InP/MgSeTe (Te fraction 0.625) heterojunction, (001) orientation, at the in-plane lattice constant of GaAs0.0625Sb0.9375
functional: ML-HSE06 + spin-orbit coupling
remark: this method failed a lab check
VBM of InP relative to MgSe0.375Te0.625: 0.49 eV